# Learned estimates of DFT results for real and hypothetical materials

Calculations on a-S37Ge35Se17Si11 with ML-DFT-HSE06 (remark: a learned potential made the glass) yield an estimated Eg excluding tail states of 2.31 eV. With ML-DFT-r2SCAN, we obtain for Y6MgZn5 (Immm) a plasma energy ħω_p of 3.18 eV. Calculations on Be6O4(BO3)(NO3) (No. 59) with ML-r2SCAN+rVV10 yield a hole effective mass of 3.05 m0. Calculations on the (101) face of lanthanum indium sulfide (La4In2S9) (No. 127) (from the bulk band edges) with ML-DFT-HSE06 yield an ionisation energy of 6.18 eV. Calculations on dicopper antimonide/silicon(111) with ML-DFT-r2SCAN yield an interfacial energy σ of 0.51 J/m2. Calculations on the indium(101)–rutile-structured germanium dioxide (100) interface with ML-r2SCAN+rVV10 (remark: this method failed a lab check) yield a separation work of 0.50 J/m2. Calculations on calcium mercury cadmium telluride (CaHgCd2Te4) (No. 82) with ML-r2SCAN+rVV10 yield an estimated bandgap of 1.28 eV. With ML-DFT-r2SCAN, we obtain for intermetallic Ba3SrCa2Ga12 (No. 63) an elastic shear modulus of 31.6 GPa. Calculations on trigonal hafnium disulfide (0001) with a hexagonal zinc(0001) overlayer with ML-r2SCAN+rVV10 (remark: this method failed a lab check) yield an ideal work of separation (W_sep) of 0.45 J/m2. With ML-r2SCAN with HSE06 band edges, we obtain for the Ho_P defect in NaHoP2O7 (No. 14) (growth conditions giving the lowest defect formation energy) (remark: further charges may be stable) a midgap formation energy of 2.98 eV. With ML-DFT-r2SCAN, we obtain for a-SiO2-MgO-Al2O3 (41.3 mol% MgO and 11.7 mol% Al2O3, balance SiO2) (remark: a learned potential made the glass) a formation energy per atom of -2.97 eV atom⁻¹. Calculations on the amorphous Ti0.7Y0.3O1.85–In2AsP interface with ML-r2SCAN with hybrid band edges (remark: a learned potential made the glass; this method failed a lab check) yield a conduction-edge offset (insulator minus the semiconductor) of 1.90 eV. Calculations on a-Al2O3-ZrO2-HfO2-SiO2 (21.5 mol% ZrO2, 8.3 mol% HfO2 and 5 mol% SiO2, balance Al2O3) with ML-r2SCAN with HSE06's shift (remark: a learned potential made the glass; this method failed a lab check) yield an estimated band gap energy by the Tauc method of 5.68 eV. With ML-DFT-r2SCAN, we obtain for BaPt3GeSi (No. 63) a plasma energy ħω_p of 3.53 eV. Calculations on amorphous Al47B23Ti16Si14 oxide with ML-r2SCAN+rVV10 (remark: a learned potential made the glass) yield a density of 2.84 g/cc. Calculations on tungsten digermanide/gallium arsenide (110) with ML-DFT-r2SCAN yield an interfacial energy σ of 1.26 J/m2.